Estimates for ideal, clean interfaces

Crystal & Theory & Remark & Ideal work of separation (W$_{sep}$) [J/m2] \\
\hline
P63/mcm Zr5Si3(10-10) on Fm-3m CdF2(110) & ML-estimated r2SCAN+rVV10 & this method failed a lab check: work of separation & 3.4 \\